Cd(0001) on WO₃(001) (monoclinic tungsten trioxide type) by ML-r2SCAN+rVV10 (remark: this method failed a lab check) -> W_sep 0.62 J m-2